A fitted model's guesses for known or invented materials:

* GaAl5 (space group P-62m): ML-DFT (r2SCAN) Pugh's ductility index (B/G) 3.52